Within ML-r2SCAN, tetragonal lutetium manganese arsenide (LuMnAs) in No. 131 is found to have a bulk over shear modulus of 1.5.
Within ML-r2SCAN, hexagonal Ti-Zn-Al compound Ti2Zn3Al in No. 194 is found to have a bulk over shear modulus of 1.4.